Y2S3 (space group Immm, orthorhombic), (100) facet by ML-r²SCAN => directionally averaged tensile surface stress 0.89 N/m
CoNiBeSi (space group Fmm2, orthorhombic) by ML-r²SCAN => cohesive energy 4.80 eV/atom
ZrTi2Ni3B6 (space group Pmmm) by ML-r²SCAN => C33 461 GPa
LaCa (space group Pm-3m, cubic) by ML-r²SCAN => spectral reflectance R(λ) at 550 nm 64.3 %
GaSi (space group Pmma, orthorhombic) by ML-r²SCAN => Poisson's ratio 0.236
BiBaVO5 (space group Pna21, orthorhombic) by ML-r²SCAN => electronic band gap at the r2SCAN level without SOC 3.62 eV
MoFeP2 (space group P63/mmc, hexagonal) by ML-r²SCAN => resistivity–mean free path product along the best axis 16.8 ×10⁻¹⁶ Ω m²
Ta12Zn4SiTcSn2 (space group R-3m, rhombohedral) by ML-r²SCAN => spectral reflectance R(λ) at 450 nm 52.2 %